Estimated by a model fitted to DFT

4H-SiC, interstitial K next to interstitial O
functional: ML-predicted HSE06
energy lowering upon pairing, K_i(+1) + O_i(-2) → K_i–O_i(-1): 1.49 eV